Within ML-r2SCAN+rVV10, two-layer iodine (remark: this method failed a lab check) is found to have a work of separation of 0.235 J/m².
the V2Se homobilayer was studied in ML-r2SCAN+rVV10 (remark: this method failed a lab check), where its work of separation equals 0.489 J/m².
bilayer CaAsS3 was studied in ML-r2SCAN+rVV10 (remark: this method failed a lab check), where its work of separation equals 0.226 J/m².
Within ML-r2SCAN+rVV10, the VAgP2Se6 homobilayer (remark: this method failed a lab check) is found to have a work of separation of 0.263 J/m².
bilayer Zr5P2Te4 was studied in ML-r2SCAN+rVV10 (remark: this method failed a lab check), where its work of separation equals 0.381 J/m².
Within ML-r2SCAN+rVV10, bilayer SnPS3 (remark: this method failed a lab check) is found to have a work of separation of 0.241 J/m².
Within ML-r2SCAN+rVV10, the Pd5AlI2 homobilayer (remark: this method failed a lab check) is found to have a work of separation of 0.385 J/m².
bilayer Ta2AgS4 was studied in ML-r2SCAN+rVV10 (remark: this method failed a lab check), where its work of separation equals 0.404 J/m².